Machine-learning estimates, not calculations

According to ML-predicted HSE06, the (Cu_{Al} + P_{O}) complex in alpha-Al2O3 has an E_bind (Cu_{Al}^-1 + P_{O}^-1 → (Cu_{Al}–P_{O})^-2, > 0 is attractive) of 1.13 eV.
According to surrogate HSE06, the (Fe_{i} + H_{i}) complex in wurtzite GaN (P63mc, #186) has an E_bind (Fe_{i}^+1 + H_{i}^-1 → (Fe_{i}–H_{i})^0, > 0 is attractive) of 1.4 eV.
At the surrogate HSE06 level, the (P_{Hf} + Ta_{Hf}) complex in o-HfO2 (Pca21, #29) shows an E_bind (P_{Hf}^-3 + Ta_{Hf}^0 → (P_{Hf}–Ta_{Hf})^-3, > 0 is attractive) of 0.54 eV.